These notes report only estimates from a machine-learned model of what the named methods would give, not calculations or measurements. Some random noise has been added.

Here the segregation energy (best interface site versus semiconductor bulk, negative values favour pile-up) for substitutional Zn at the amorphous Ga2O3/Si3Ge(001) interface (remark: an idealized interface; a learned potential made the glass) is given by ML-predicted r2SCAN as -1.31 eV.
Checked the ML-predicted r2SCAN+rVV10 film-substrate work of separation (including relaxation, with the impurity remaining on the surface where it is more stable) for the Al3Sc(111)/B-ended VB2(0001) (aluminium diboride structure) interface after the addition of 2.6e14 O atoms per square centimetre (remark: this method has passed no lab check, and failed one on pairs that react) and got 3.0 J/m².
ML-predicted HSE06 | Zr occupying one Ti site next to a single Ru atom replacing Ti in anatase TiO2 | neutral-state binding energy | about 0.3 eV
Modelling Li on a host lattice site as a nearest neighbour of interstitial Zn in Ge with ML-predicted HSE06, one finds that the complex binding energy (sum of the two neutral formation energies minus that of the neutral pair) is 2.3 eV.
The association energy (energy released on pairing, with all species neutral) that ML-predicted HSE06 assigns to Sr on the La sublattice immediately neighbouring a single Mo atom replacing La in LaAlO3 is 0.3 eV.
Here the neutral binding energy (referenced to the two isolated neutral defects, positive if pairing is favoured) for W at an interstitial site immediately neighbouring substitutional La on the Ga site in In0.5Ga0.5As, with In and Ga in alternate (001) planes (the real alloy is mostly random) is given by ML-predicted HSE06 as 0.67 eV.
Evaluating the neutral-state binding energy for a defect pair in SiGe, ordered as zinc blende (the real alloy is random) with Pd occupying one Ge site next to the W-on-Si substitution with ML-predicted HSE06 gives about 0.5 eV.
Question: For a film of Ir(111) on rhombohedral MoB2-type MoB2(10-14) with Cr at 5.7 atoms per nm² at the interface (remark: not checked against measurements), what is the work of separation (relaxed separated slabs minus the joined interface, per unit area, with the impurity on its preferred side) in ML-predicted r2SCAN? Answer: 4.3 J/m2.
Entry for Ni(111) bonded to TaN-ended ε-TaN-type TaN(11-21) with 1.9 atoms/nm² of H in between (remark: this method has passed no lab check, and failed one on pairs that react): ML-predicted r2SCAN+rVV10 relaxed work of separation (impurity left on the energetically preferred surface) = about 3.1 J/m2.
